Surrogate-model predictions

Compound & Functional & Remark & Result \\
\hline
cubic NiMnSb (110)/orthorhombic SrGd₂O₄ (001) interface & ML-predicted r²SCAN+rVV10 & this method failed a lab check: work of separation & separation work 1.3 J/m² \\
P4/mmm TiAlN2(110) [rock salt (100)] on Fm-3m Ag(111) & ML-predicted r²SCAN+rVV10 & - & separation work 1.3 J/m² \\
trigonal MgBe₂N₂ (0001)/antifluorite K₂S (110) interface & ML-predicted r²SCAN+rVV10 & - & separation work 0.4 J/m² \\
Fm-3m LiBr(100) on P63/mmc BaAgP(10-10) & ML-predicted r²SCAN+rVV10 & - & separation work 0.4 J/m² \\
trigonal Ta₂C (0001)/hexagonal Mo₂GaC (0001) interface & ML-predicted r²SCAN+rVV10 & - & separation work 6.8 J/m² \\
cubic Nb₃Pt (111)/cubic RuAl (100) interface & ML-predicted r²SCAN+rVV10 & - & separation work 5.9 J/m² \\
hexagonal Ru (10-10)/trigonal MgI₂ (0001) interface & ML-predicted r²SCAN+rVV10 & this method failed a lab check: work of separation & separation work 0.5 J/m² \\
cubic ScPd₃ (100)/monoclinic SrAl₄O₇ (110) interface & ML-predicted r²SCAN+rVV10 & this method failed a lab check: work of separation & separation work 1.9 J/m² \\
orthorhombic Ir₂Si (001)/hexagonal Be (10-11) interface & ML-predicted r²SCAN+rVV10 & - & separation work 4.1 J/m² \\
α-Ga (100)/MAX-phase Zr₂InN (0001) interface & ML-predicted r²SCAN+rVV10 & - & separation work 3.6 J/m² \\
P6/mmm YSi2(11-20) on C2/m As2Te3(001) & ML-predicted r²SCAN+rVV10 & this method failed a lab check: work of separation & separation work 0.8 J/m² \\
orthorhombic CaAg (010)/tetragonal MoSi₂ (110) interface & ML-predicted r²SCAN+rVV10 & - & separation work 2 J/m² \\
RuAl (110) deposited on ZnGa₂O₄ (001) (spinel structure) & ML-predicted r²SCAN+rVV10 & this method failed a lab check: a work of adhesion's change between two substrates & ideal work of separation (W_sep) 1.4 J/m² \\
Ga (010) deposited on ZrO₂ (101) (tetragonal zirconia structure) & ML-predicted r²SCAN+rVV10 & this method failed a lab check: a work of adhesion's change between two substrates & ideal work of separation (W_sep) 0.6 J/m² \\
hexagonal AcCl₃ (10-10)/tetragonal ZnF₂ (100) interface & ML-predicted r²SCAN+rVV10 & - & separation work 0.8 J/m² \\
tetragonal Sr₂Nb₅O₉ (001)/γ-Li₃PO₄ (101) interface & ML-predicted r²SCAN+rVV10 & this method failed a lab check: work of separation & separation work 1.2 J/m² \\